Q: What does ML-HSE06 give for the (010) face of Ba$_{4}$AlTaO$_{8}$ (space group Cmmm) (from the bulk band edges)?
A: The E$_{vac}$ − E$_{VBM}$ is 3.78 eV.

Task: estimate the ML-HSE06 result for the (121) face of InCrS$_{3}$ (space group Pnma) (from the bulk band edges).
Answer: E$_{vac}$ − E$_{VBM}$ 6.87 eV

Task: estimate the ML-r²SCAN result for the (001) face of Ca$_{2}$LaAl$_{3}$Sn$_{2}$O$_{12}$ (space group I4$_{1}$/acd) (from the bulk band edges).
Answer: E$_{vac}$ − E$_{VBM}$ 6.35 eV

Task: estimate the ML-HSE06 result for the (10$\bar{1}$) face of GeNTe (space group Cm) (from the bulk band edges).
Answer: E$_{vac}$ − E$_{VBM}$ 4.82 eV

Task: estimate the ML-HSE06 result for the (110) surface of Mg2TiCN4 (space group Cm) (from the bulk band edges).
Answer: E$_{vac}$ − E$_{VBM}$ 5.18 eV

Q: What does ML-HSE06 give for the (20$\bar{1}$) face of Ag$_{2}$VO$_{2}$(SbO$_{4}$) (space group C2/m) (from the bulk band edges)?
A: The E$_{vac}$ − E$_{VBM}$ is 7.54 eV.

Task: estimate the ML-r2SCAN+rVV10 result for the (010) face of LiHgAlTe$_{3}$ (space group Cm) (from the bulk band edges).
Answer: E$_{vac}$ − E$_{VBM}$ 5.33 eV

Task: estimate the ML-HSE06 result for the (110) face of K$_{2}$ScF$_{5}$ (space group P4/mmm) (from the bulk band edges).
Answer: E$_{vac}$ − E$_{VBM}$ 8.09 eV

Q: What does ML-r²SCAN give for the (110) face of TiO$_{2}$ (space group C2/m) (from the bulk band edges)?
A: The E$_{vac}$ − E$_{VBM}$ is 7.69 eV.

Task: estimate the ML-HSE06 result for the (011) face of SrMoP$_{2}$O$_{7}$ (space group P2$_{1}$/c) (from the bulk band edges).
Answer: E$_{vac}$ − E$_{VBM}$ 4.75 eV

Task: estimate the ML-r²SCAN result for the (001) face of RbGaF$_{4}$ (space group Pnma) (from the bulk band edges).
Answer: E$_{vac}$ − E$_{VBM}$ 8.61 eV

Task: estimate the ML-HSE06 result for the (001) face of Cs$_{2}$RbPaO$_{4}$ (space group P2/m) (from the bulk band edges).
Answer: E$_{vac}$ − E$_{VBM}$ 2.17 eV

Q: What does ML-r²SCAN give for the (010) face of Pm$_{3}$GaS$_{6}$ (space group Cmc2$_{1}$) (from the bulk band edges) (remark: 4f levels left out)?
A: The E$_{vac}$ − E$_{VBM}$ is 6.95 eV.

Q: What does ML-r²SCAN give for the (10$\bar{1}$) face of Y$_{2}$Cu$_{3}$O$_{6}$ (space group C2/m) (from the bulk band edges)?
A: The E$_{vac}$ − E$_{VBM}$ is 4.95 eV.

Task: estimate the ML-r²SCAN result for the (001) face of Fe$_{2}$P$_{3}$O$_{10}$Cl (space group C2) (from the bulk band edges).
Answer: E$_{vac}$ − E$_{VBM}$ 8.94 eV

Q: What does ML-HSE06 give for the (10$\bar{1}$) face of Bi$_{2}$InO$_{4}$Cl (space group C2/m) (from the bulk band edges)?
A: The E$_{vac}$ − E$_{VBM}$ is 6.81 eV.

Task: estimate the ML-r2SCAN+rVV10 result for the (010) surface of Cs2SnP2Se2O5 (space group P-1) (from the bulk band edges).
Answer: E$_{vac}$ − E$_{VBM}$ 4.90 eV

Task: estimate the ML-r2SCAN+U result for the (001) face of MnAl$_{4}$La$_{2}$O$_{10}$ (space group P2$_{1}$/c) (from the bulk band edges).
Answer: E$_{vac}$ − E$_{VBM}$ 5.28 eV

Task: estimate the ML-r2SCAN+rVV10 result for the (11$\bar{2}$0) face of Tl$_{3}$VO$_{4}$ (space group P6$_{3}$) (from the bulk band edges).
Answer: E$_{vac}$ − E$_{VBM}$ 5.49 eV

Q: What does ML-HSE06 give for the (10$\bar{1}$) face of Gd$_{2}$HfO$_{5}$ (space group P2$_{1}$/c) (from the bulk band edges)?
A: The E$_{vac}$ − E$_{VBM}$ is 7.02 eV.

Task: estimate the ML-HSE06 result for the (110) surface of CsGeF3 (space group Pm-3m) (from the bulk band edges).
Answer: E$_{vac}$ − E$_{VBM}$ 5.02 eV

Q: What does ML-r²SCAN give for the (110) face of KAg$_{2}$CuSe$_{2}$ (space group I4mm) (from the bulk band edges)?
A: The E$_{vac}$ − E$_{VBM}$ is 4.43 eV.

Q: What does ML-HSE06 give for the (010) face of Ba$_{4}$AgTaO$_{8}$ (space group Cmmm) (from the bulk band edges)?
A: The E$_{vac}$ − E$_{VBM}$ is 4.08 eV.

Task: estimate the ML-HSE06 result for the (010) face of CuV$_{2}$O$_{6}$ (space group C2/m) (from the bulk band edges).
Answer: E$_{vac}$ − E$_{VBM}$ 8.38 eV